Predictions of a model fitted to DFT for known or invented materials:

BiSc0.5In0.5O3/Ca0.5Pb0.5Hf0.75Ti0.25O3 on YSc0.5Al0.5O3(001); an ML model of a dielectric-dependent hybrid + SOC (remark: this method failed a lab check); valence band offset ΔE$_v$ (positive if lower in the second layer) -0.26 eV
AgTa$_{0.25}$Nb$_{0.75}$O$_3$/AgTa$_{0.5}$Nb$_{0.5}$O$_3$ heterojunction (substrate: La$_{0.5}$Y$_{0.5}$Al$_{0.5}$Sc$_{0.5}$O$_3$(001)); an ML model of a dielectric-dependent hybrid + SOC (remark: this method failed a lab check); valence band offset ΔE$_v$ (positive if lower in the second layer) 0.06 eV
BaHf$_{0.25}$Ti$_{0.75}$O$_3$/BaSnO$_3$ heterojunction (substrate: PrScO$_3$(001)); an ML model of a dielectric-dependent hybrid + SOC (remark: this method failed a lab check); valence band offset ΔE$_v$ (positive if lower in the second layer) 0.60 eV
SrZr$_{0.75}$Ti$_{0.25}$O$_3$/BiIn$_{0.25}$Lu$_{0.75}$O$_3$ heterojunction (substrate: LaSc$_{0.5}$Lu$_{0.5}$O$_3$(001)); an ML model of a dielectric-dependent hybrid + SOC (remark: this method failed a lab check); valence band offset ΔE$_v$ (positive if lower in the second layer) -1.08 eV
AgSbTe$_3$/BiInO$_3$ heterojunction (substrate: SrSnO$_3$(001)); an ML model of a dielectric-dependent hybrid + SOC (remark: this method failed a lab check); valence band offset ΔE$_v$ (positive if lower in the second layer) -0.04 eV
LaAlO$_3$/NaNbO$_3$ heterojunction (substrate: LaScO$_3$(001)); an ML model of a dielectric-dependent hybrid + SOC (remark: this method failed a lab check); valence band offset ΔE$_v$ (positive if lower in the second layer) -0.10 eV
NaTaO$_3$/BiAlO$_3$ heterojunction (substrate: Ba$_{0.5}$Pb$_{0.5}$TiO$_3$(001)); an ML model of a dielectric-dependent hybrid + SOC (remark: this method failed a lab check); valence band offset ΔE$_v$ (positive if lower in the second layer) -0.70 eV
β-In0.25Ga1.75O3/β-ScIn0.25Ga0.75O3 on β-Al0.75In0.5Ga0.75O3(010); an ML model of a dielectric-dependent hybrid + SOC (remark: this method failed a lab check); valence band offset ΔE$_v$ (positive if lower in the second layer) -0.09 eV
SrZrO3/Ba0.5Sr0.5ZrO3 on SrTiO3(001); an ML model of a dielectric-dependent hybrid + SOC (remark: this method failed a lab check); valence band offset ΔE$_v$ (positive if lower in the second layer) -0.02 eV
Sr$_{0.5}$Pb$_{0.5}$TiO$_3$/La$_{0.5}$Bi$_{0.5}$Al$_{0.25}$Sc$_{0.75}$O$_3$ heterojunction (substrate: SrGeO$_3$(001)); an ML model of a dielectric-dependent hybrid + SOC (remark: this method failed a lab check); valence band offset ΔE$_v$ (positive if lower in the second layer) 0.25 eV
β-In$_{0.25}$Ga$_{1.75}$O$_3$/β-AlGaO$_3$ heterojunction (substrate: β-Al$_{0.75}$In$_{0.25}$GaO$_3$(010)); an ML model of a dielectric-dependent hybrid + SOC (remark: this method failed a lab check); valence band offset ΔE$_v$ (positive if lower in the second layer) -0.03 eV
β-Al1.5Ga0.5O3/β-Al1.25Ga0.75O3 on β-Ga2O3(−201); an ML model of a dielectric-dependent hybrid + SOC (remark: this method failed a lab check); valence band offset ΔE$_v$ (positive if lower in the second layer) -0.09 eV
β-AlIn0.5Ga0.5O3/β-In0.25Sc1.75O3 on β-Ga2O3(010); an ML model of a dielectric-dependent hybrid + SOC (remark: this method failed a lab check); valence band offset ΔE$_v$ (positive if lower in the second layer) -0.08 eV
PbSn0.5Ti0.5O3/K0.5Ag0.5TaO3 on SrSnO3(001); an ML model of a dielectric-dependent hybrid + SOC (remark: this method failed a lab check); valence band offset ΔE$_v$ (positive if lower in the second layer) 0.58 eV
SrTi0.25Ge0.75O3/CaSnO3 on SrTiO3(001); an ML model of a dielectric-dependent hybrid + SOC (remark: this method failed a lab check); valence band offset ΔE$_v$ (positive if lower in the second layer) 0.87 eV
β-Al$_{1.5}$In$_{0.25}$Ga$_{0.25}$O$_3$/β-Al$_{0.75}$Ga$_{1.25}$O$_3$ heterojunction (substrate: β-Al$_{0.25}$Ga$_{1.75}$O$_3$(010)); an ML model of a dielectric-dependent hybrid + SOC (remark: this method failed a lab check); valence band offset ΔE$_v$ (positive if lower in the second layer) -0.22 eV
Ca$_{0.5}$Pb$_{0.5}$SnO$_3$/Y$_{0.5}$Bi$_{0.5}$ScO$_3$ heterojunction (substrate: PrScO$_3$(001)); an ML model of a dielectric-dependent hybrid + SOC (remark: this method failed a lab check); valence band offset ΔE$_v$ (positive if lower in the second layer) -0.23 eV
SrHfO3/AgNbO3 on PbSnO3(001); an ML model of a dielectric-dependent hybrid + SOC (remark: this method failed a lab check); valence band offset ΔE$_v$ (positive if lower in the second layer) -1.28 eV
AgSbO$_3$/Na$_{0.5}$Ag$_{0.5}$TaO$_3$ heterojunction (substrate: La$_{0.5}$Y$_{0.5}$ScO$_3$(001)); an ML model of a dielectric-dependent hybrid + SOC (remark: this method failed a lab check); valence band offset ΔE$_v$ (positive if lower in the second layer) 0.24 eV
NaSbO$_3$/YIn$_{0.75}$Lu$_{0.25}$O$_3$ heterojunction (substrate: SrTiO$_3$(001)); an ML model of a dielectric-dependent hybrid + SOC (remark: this method failed a lab check); valence band offset ΔE$_v$ (positive if lower in the second layer) -1.16 eV
KNb$_{0.75}$Sb$_{0.25}$O$_3$/BiInO$_3$ heterojunction (substrate: PrScO$_3$(001)); an ML model of a dielectric-dependent hybrid + SOC (remark: this method failed a lab check); valence band offset ΔE$_v$ (positive if lower in the second layer) -0.82 eV
LaInO$_3$/PbSnO$_3$ heterojunction (substrate: Ba$_{0.5}$Sr$_{0.5}$HfO$_3$(001)); an ML model of a dielectric-dependent hybrid + SOC (remark: this method failed a lab check); valence band offset ΔE$_v$ (positive if lower in the second layer) -0.39 eV
PbTiO$_3$/SrZrO$_3$ heterojunction (substrate: NaNbO$_3$(001)); an ML model of a dielectric-dependent hybrid + SOC (remark: this method failed a lab check); valence band offset ΔE$_v$ (positive if lower in the second layer) 1.57 eV
β-Al$_{1.25}$In$_{0.25}$Ga$_{0.5}$O$_3$/β-Al$_{0.75}$In$_{0.5}$Ga$_{0.75}$O$_3$ heterojunction (substrate: β-AlIn$_{0.25}$Ga$_{0.75}$O$_3$(010)); an ML model of a dielectric-dependent hybrid + SOC (remark: this method failed a lab check); valence band offset ΔE$_v$ (positive if lower in the second layer) -0.20 eV